{"formula": "Ru3Ga2B2", "sg": "Cmmm", "case": "(061) surface", "xc": "ML-r²SCAN", "work function [eV]": 4.8}
{"formula": "Si/In0.3125Al0.25Ga0.4375P on GaAs(001)", "xc": "ML-HSE06 with spin–orbit coupling", "remark": "this method failed a lab check", "hole barrier from the first layer into the second [eV]": 0.4}
{"formula": "AgCFO3Tl", "sg": "P-62m, hexagonal", "xc": "ML-r²SCAN", "static permittivity": 16}
{"formula": "AuBiC2Hf2Y2", "sg": "P-6m2, hexagonal", "xc": "ML-r²SCAN", "plasma frequency [eV]": 3.7}
{"formula": "AlCa6N5", "sg": "P6_3/mcm, hexagonal", "case": "sulfur at the nitrogen position", "xc": "ML-HSE", "remark": "further charges may be stable", "transition level above valence band (+1/0) [eV]": 1.7}
{"formula": "P63/mmc Hf(0001) on F-43m ZnS(111)B, fit 2", "xc": "ML-r2SCAN+rVV10 with HSE06 band edges", "remark": "this method failed a lab check", "electron barrier [eV]": 1.4}
{"formula": "a-Si15.3Ta14.4Al1.6O68.8", "xc": "an ML model of a learned potential", "density [g/cm³]": 4.4}
{"formula": "MgZrAs2Se6", "sg": "R-3m", "case": "temperature: 300", "xc": "ML-r2SCAN+rVV10", "mean lattice thermal conductivity with one isotope of each element at 300 K by the Boltzmann equation in r2SCAN [W/(m K)]": 1.5}
{"formula": "In0.125Al0.6875Ga0.1875N/In0.0625Al0.25Ga0.6875N heterostructure, coherently strained to (0001)-oriented In0.0625Ga0.9375N", "xc": "ML-HSE06 with spin–orbit coupling", "remark": "this method failed a lab check", "electron barrier from the first layer into the second [eV]": -0.3}
{"formula": "YAsO4 (yttrium arsenate)", "sg": "I4_1/amd, tetragonal", "xc": "ML-r²SCAN", "electronic permittivity": 3.3}
{"formula": "Cl4PbZn", "sg": "I4_1/amd, tetragonal", "xc": "ML-HSE", "estimated band gap [eV]": 5.0}
{"formula": "F4Ge9H4O", "sg": "P1, triclinic", "xc": "ML-r2SCAN+rVV10", "shear modulus [GPa]": 11}
{"formula": "KO4PbV", "sg": "P2_1/m, monoclinic", "xc": "ML-r²SCAN", "mean electron mass [m_e]": 3}
{"formula": "B3CoSc3Si2", "sg": "P-62m, hexagonal", "xc": "ML-r²SCAN", "bulk modulus [GPa]": 156}
{"formula": "MoRh", "sg": "Cmmm, orthorhombic", "case": "neutral molybdenum vacancy, Mo-rich conditions", "xc": "ML-r²SCAN", "defect formation energy [eV]": 2.7}
{"formula": "BaN2Si", "sg": "P2_1/c, monoclinic", "case": "(100)-oriented surface", "xc": "ML-r²SCAN", "ionization energy [eV]": 1.8}
{"formula": "a-Al26.4Ti6Zr5.3O62.3", "xc": "ML-r²SCAN", "remark": "a learned potential made the glass", "static dielectric constant": 13}
{"formula": "GeIn2P4Zn", "sg": "I-42m, tetragonal", "xc": "ML-r2SCAN+rVV10", "mean lattice thermal conductivity with one isotope of each element at 300 K by the Boltzmann equation in r2SCAN [W/(m K)]": 35}
{"formula": "SrSc2O4 (strontium scandate)", "sg": "Cmcm, orthorhombic", "case": "strontium vacancy diffusion, ion charge: 2, path: the easiest", "xc": "ML-r2SCAN on a learned potential's paths", "migration barrier [eV]": 1.4}
{"formula": "Mg4GaPt24Au3", "sg": "I4/m", "xc": "ML-GGA-PBEsol", "bulk modulus [GPa]": 234}
{"formula": "GeHf3O8", "sg": "I-42m, tetragonal", "case": "fluorine interstitial defect", "xc": "an ML model of the study of a defect (r2SCAN, against HSE06's band edges)", "remark": "further charges may be stable", "defect's formation energy in mid-gap, under the growth that favours it [eV]": 1.7}
{"formula": "rutile-structured GeO2(110)/Zr(0001) interface", "xc": "ML-r2SCAN+rVV10 with HSE06 band edges", "electron barrier [eV]": 0.4}
{"formula": "Ni3Al4", "sg": "Ia-3d", "case": "neutral Ni vacancy, Ni-rich", "xc": "ML-r²SCAN", "defect formation energy [eV]": 1.8}
{"formula": "C3NbY2", "sg": "P-3m1, trigonal", "xc": "ML-r²SCAN", "phonon-limited resistivity at 300 K [μΩ cm]": 53}